Machine-learning estimates, not calculations

formula, theory, remark, work of separation [J/m²]
Ti2AlN(0001) grown on ZrRh3(111), surrogate r2SCAN+rVV10, -, 5.16
cobalt monosilicide (100) grown on tin disulfide (0001), surrogate r2SCAN+rVV10, this method failed a lab check: work of separation, 1.01
rhodium monotelluride (10-10) grown on monoclinic gallium oxide (100), surrogate r2SCAN+rVV10, this method failed a lab check: work of separation, 0.33
Pm-3m CsCl(100) on Fm-3m CaS(100), surrogate r2SCAN+rVV10, -, 0.41
Pm-3m PaIr3(110) on Im-3m W(100), surrogate r2SCAN+rVV10, -, 5.72
AuSn(10-10) grown on La2Pd2O5(100), surrogate r2SCAN+rVV10, this method failed a lab check: work of separation, 1.03
praseodymium oxychloride (001) grown on BeO2H2(001), surrogate r2SCAN+rVV10, -, 0.39
Pt3Ge2(001) grown on cesium hexachloroplumbate(IV) (111), surrogate r2SCAN+rVV10, this method failed a lab check: work of separation, 0.69
NbAu2(10-11) grown on niobium diselenide (0001), surrogate r2SCAN+rVV10, -, 1.44
Im-3m V(100) on P63/mmc Hf(10-10), surrogate r2SCAN+rVV10, -, 3.96
Ca3BiN(100) grown on lead selenide (100), surrogate r2SCAN+rVV10, -, 0.94
PaIr3(100) grown on tetragonal lead titanate (100), surrogate r2SCAN+rVV10, this method failed a lab check: work of separation, 3
NaTmS2(10-14) grown on strontium hafnate (010), surrogate r2SCAN+rVV10, -, 1.62
GST124(0001) grown on aluminum nitride (0001)A, surrogate r2SCAN+rVV10, -, 0.34
molybdenum(100) grown on RbLuSe2(10-11), surrogate r2SCAN+rVV10, this method failed a lab check: work of separation, 1.09
R-3m KHoS2(10-14) on R-3m KPrO2(10-14), surrogate r2SCAN+rVV10, -, 0.81
P-6m2 MoC(10-10) on Fm-3m NaCl(110), surrogate r2SCAN+rVV10, this method failed a lab check: work of separation, 0.46
aluminum phosphide (100) grown on Bi2MoO6(100), surrogate r2SCAN+rVV10, -, 1.66
C2/c Cu6Sn5(100) on Immm Ti3B4(001), surrogate r2SCAN+rVV10, -, 2.7
tantalum digermanide (10-11) grown on platinum(111), surrogate r2SCAN+rVV10, -, 4
F-43m NiMnSb(110) on Fm-3m RbH(110), surrogate r2SCAN+rVV10, this method failed a lab check: work of separation, 1.11
YAg(110) grown on antimony telluride (0001), surrogate r2SCAN+rVV10, this method failed a lab check: work of separation, 1.48
silver(111) on a palladium silicide (0001) substrate, surrogate r2SCAN+rVV10, "this method has passed no lab check, and failed one on pairs that react", 2.29
neodymium scandate (001) grown on magnesium aluminate (110), surrogate r2SCAN+rVV10, -, 2.8